Properties predicted by machine learning for materials that may not exist (not calculations).

When La2BaZn3Mn4 [No. 137] is calculated with ML-r2SCAN meta-GGA, the cohesive energy is 2.84 eV/atom. When Rb3TaSe2S2 [No. 42] is calculated with ML-r2SCAN+rVV10, the cohesive energy is 4.18 eV/atom. We ran ML-r2SCAN+rVV10 on ZrSbY [C2/m] and found that its cohesive energy is 5.28 eV/atom. When Lu8Au2C3Se2S [No. 10] is calculated with ML-r2SCAN meta-GGA, the cohesive energy is 5.81 eV/atom.